{"compound": "a-SiO2/a-HfO2 (oxide layer: 75% Ga + 25% Bi)", "method": "ML-r²SCAN", "remark": "a learned potential made the glass; this method failed a lab check; the HfO2 is largely crystalline", "ΔV_T [V]": -0.164}
{"compound": "Sn", "space_group": "P63/mmc", "system": "dilute Nb solute", "method": "ML-r²SCAN", "enthalpy of dissolution of the solute from its elemental form [eV]": 2.34}
{"compound": "V12Re7IrOs4", "space_group": "P-3m1", "system": "(10-12) surface", "method": "ML-r²SCAN", "work function [eV]": 4.44}
{"compound": "ZnCu3Si", "space_group": "R-3m", "method": "ML-r²SCAN", "shear modulus G [GPa]": 46.1}
{"compound": "LaSF(001)/BaS(100) stack", "method": "ML-r2SCAN+rVV10 with HSE06 band edges", "VBO (film − the substrate) [eV]": -0.72}
{"compound": "CdGa4Sb4Se", "space_group": "R3m", "system": "Sb on Se's site", "method": "ML-DD-RSH-CAM", "remark": "further charges may be stable", "(0/-1) acceptor level above the valence band [eV]": 0.01}
{"compound": "In", "space_group": "I4/mmm", "system": "dilute Ni solute", "method": "ML-r²SCAN", "enthalpy of dissolution of the solute from its elemental form [eV]": 0.95}
{"compound": "Lu2Ca9O12(01-11) surface", "space_group": "P-3m1", "method": "ML-r²SCAN", "surface formation energy [J/m^2]": 1.02}